Estimates, from a fitted model

# ML-estimated band gap [eV]; ML-estimated thermal conductivity [W/(cm K)]; ML-estimated polycrystalline shear modulus [GPa]
Al0.2In0.8As0.76Sb0.24 = 0.62 0.0420 28.6
Sr2Ni0.8Mg0.2WO6 = 3.2 0.0284 72
Cd0.26Zn0.74S = 3.2 0.056 27.6
K1.8Na0.2LiYBr6 = 5.4 0.0061 8.5
Sn0.44Zr0.56O2 = 4.7 0.131 95
Cs2ZrI6 = 2.3 0.00463 6.3
Ba5(AuO3)3F = 2.4 0.0134 32.0
Tm0.6Ho0.4N = 1.8 0.062 131
Rb4FeSe3 = 1.9 0.0115 7.3
ZrMnC3N3 = 2.4 0.059 32.7
KCr2BiO5 = 1.7 0.0224 68
Ga1.12Cu0.88Se2.85 = 1.3 0.0252 21.9
Nb0.7Ta0.3O2F = 3.3 0.0249 44.1
Ca3.41Sm0.59Sb3 = 0.73 0.0117 27.0
Ba3Se2O9 = 4.8 0.0193 26.2
NaLaAs2Se0.2S5.8 = 2.1 0.0073 16.1
Zn2P0.9As0.1N3 = 3.7 0.092 97
Lu(CuS)3 = 1.6 0.0133 35.2
SrMn3O4 = 2.6 0.0356 55
Sr2Mo4O11 = 1.3 0.0458 47.0
Zn2NCl0.39I0.61 = 3.0 0.0270 31.0
GdV0.4P1.6AuO8 = 2.8 0.0302 35.9
Ba0.6Hg0.4Ga2Te4 = 1.4 0.0057 15.8
KInSn0.92Si0.08S4 = 2.6 0.0112 10.0